Surrogate-model predictions for known or invented materials:

Crystal & Space group & Method & Density of states at the Fermi energy [per eV per atom] \\
\hline
Ir2Ac4Br & R-3m, No. 166 & ML-r2SCAN+D4 & 0.523 \\
CuRh2La4 & I-42d, No. 122 & ML-r2SCAN meta-GGA & 0.76 \\
Co6GeSi & P-6m2 & ML-r2SCAN meta-GGA & 0.80 \\
MgHf3Co4 & Pmmm & ML-r2SCAN meta-GGA & 0.317 \\